Note: every value here is a machine-learned estimate of the named method's result; none was calculated or measured. Some random noise has been added.

ML-r2SCAN+rVV10 puts the relaxed interfacial work of separation for YB2(10-11) (aluminium diboride structure) covered first with 7.6e14 atoms/cm² of H and then with Be(0001) (remark: this method has passed no lab check, and failed one on pairs that react) at 1.0 J/m².
Note that the ML-r2SCAN work of adhesion (energy per area to part the interface into relaxed surfaces, leaving the impurity where the energy is lower) for a film of Ta(110) on δ-MoN-type MoN(10-10) with B at an areal density of 12.4 nm^-2 at the interface (remark: not checked against measurements) is 2.1 J/m2.
In the ML-r2SCAN+rVV10 description of an interface holding Cr impurities at 1.1e15 cm⁻² between Ru(0001) and Sr-ended SrSnO3(010) (orthorhombic perovskite structure) (remark: this method failed a lab check: a work of adhesion's change between two substrates), the relaxed film-substrate work of separation is 2.1 J/m².
The ML-r2SCAN relaxed work of adhesion for an interface holding 9.5 atoms/nm² of B between Sn(100) and MoSi-ended A15-type Mo3Si(001) (remark: not checked against measurements) is about 0.8 J/m2.
Here the interfacial work of separation for CaF2(110) (fluorite structure) covered first with 6.0 atoms/nm² of O and then with TiN(001) (remark: not checked against measurements) is given by ML-r2SCAN as 0.8 J/m².
We report the ML-r2SCAN relaxed work of separation for Ag(111) on Zr-ended ZrB2(0001) (aluminium diboride structure) with a sheet density of 1.2e15 H atoms per cm² where the two meet (remark: not checked against measurements) as 0.9 J/m².
Entry for Bi(0001)/Sc-ended ScB2(0001) (aluminium diboride structure) with S at a coverage of 2.14 ML between film and substrate (remark: this method has passed no lab check, and failed one on pairs that react): ML-r2SCAN+rVV10 relaxed separation energy per unit area = about 0.4 J/m².
The ML-r2SCAN data give the impurity-modified work of separation for Nb2C(01-11) (anti-CdI2 structure) coated with Cu(111), with 9.9 O atoms per square nanometre at the boundary (remark: not checked against measurements) as 0.82 J/m2.
The predicted relaxed interfacial work of separation for Pt(111) deposited over N at 9.0 atoms per nm² on tetragonal zirconia-type ZrO2(001) (remark: this method failed a lab check: a work of adhesion's change between two substrates), using ML-r2SCAN+rVV10, is 0.38 J/m².
The ML-r2SCAN+rVV10 number for the work of separation of Sn(100) in contact with β-gallia-type Ga2O3(100) across an interface containing 7.3 atoms of Cl per square nanometre (remark: this method failed a lab check: a work of adhesion's change between two substrates) is 0.5 J/m².
